Estimated by a model fitted to DFT

PbF₂(110) [Fm3̄m] deposited on CoO(100) [Fm3̄m] by ML-predicted r2SCAN+rVV10 → interfacial work of separation 0.84 J m⁻²
TaS₂(0001) [P6₃/mmc] deposited on MoSe₂(0001) [P6₃/mmc] by ML-predicted r2SCAN+rVV10 (remark: this method failed a lab check: work of separation) → interfacial work of separation 0.4 J m⁻²
GdVO₄(100) [I4₁/amd] deposited on CaIn₂P₂(0001) [P6₃/mmc] by ML-predicted r2SCAN+rVV10 → interfacial work of separation 0.94 J m⁻²
F-43m GaP(110) on Fd-3m MgAl2O4(110) by ML-predicted r2SCAN+rVV10 → interfacial work of separation 1.19 J m⁻²